Rough figures, taken from calculations and perturbed at random

crystal & space group & case & functional & remark & result \\
\hline
rhombohedral LaAlO₃ & R3̄c & nearest-neighbor V_{Al}–Sr_{La} pair & approximate HSE06 & the host may rearrange around Sr_La–v_Al(0) & transition level ε(0/4-) measured down from the CBM 3.59 eV \\
4H-SiC & P6₃mc & nearest-neighbor Hᵢ–P_{Si} pair & approximate HSE06 & - & transition level ε(2+/0) measured down from the CBM 1.83 eV \\
beta-Si₃N₄ & - & nearest-neighbor O_{N}–Hf_{Si} pair & approximate HSE06 & the host may rearrange around Hf_Si–O_N(-1) & transition level ε(+/-) measured down from the CBM 1.86 eV \\
HfO2 & Pca21 & F on O's site next to Si on Hf's site & approximate HSE06 & some electrons of F_O–Si_Hf(-2) may be the host's own & transition level ε(-/2-) measured down from the CBM 0.76 eV \\
m-ZrO₂ & - & nearest-neighbor V_{Zr}–Ge_{Zr} pair & approximate HSE06 & the host may rearrange around Ge_Zr–v_Zr(0); the host may rearrange around Ge_Zr–v_Zr(-2) & transition level ε(0/2-) measured down from the CBM 3.51 eV \\
tetragonal SrTiO3 & I4/mcm & Mg on Ti's site & approximate HSE06 & sensitive to the host's soft mode; the perfect host can distort, which the reference lacks; the host may rearrange around Mg_Ti(0) & transition level ε(0/2-) measured down from the CBM 2.47 eV \\
α-Al2O3 & R-3c & C on Al's site next to Si on Al's site & approximate HSE06 & - & donor ionization energy (+/0) 3.75 eV \\
beta-Ga₂O₃ & - & nearest-neighbor Li_{Ga}–In_{Ga} pair & approximate HSE06 & the host may rearrange around In_Ga–Li_Ga(+1) & donor ionization energy (+/0) 2.95 eV \\
α-quartz SiO₂ & - & nearest-neighbor Ge_{Si}–C_{Si} pair & approximate HSE06 & the host may rearrange around C_Si–Ge_Si(-2) & transition level ε(0/2-) measured down from the CBM 1.24 eV \\
wurtzite GaN & P63mc & Fe on Ga's site next to a vacancy of N & approximate HSE06 & - & donor ionization energy (+/0) 1.38 eV \\
zircon-type ZrSiO₄ & - & nearest-neighbor N_{O}–Al_{Si} pair & approximate HSE06 & Al_Si–N_O(+4) has rearranged away from the named sites & transition level ε(4+/3+) measured down from the CBM 5.25 eV \\
C & Fd3̄m & nearest-neighbor Mg_{C}–B_{C} pair & approximate HSE06 & - & transition level ε(-/2-) measured down from the CBM 1.82 eV \\
Si2N2O & Cmc21 & F on O's site next to a vacancy of O & approximate HSE06 & at or just beyond a band edge in HSE06 & transition level ε(2-/3-) measured down from the CBM 0.09 eV \\
zincblende InP & - & nearest-neighbor V_{In}–O_{P} pair & approximate HSE06 & O_P–v_In(+2) can rearrange into a lower defect; O_P–v_In can rearrange into a lower defect; the host may rearrange around O_P–v_In(+2) & transition level ε(2+/0) measured down from the CBM 1.07 eV \\
zinc-blende GaAs & F-43m & O on As's site next to a vacancy of Ga & approximate HSE06 & - & transition level ε(-/2-) measured down from the CBM 0.85 eV \\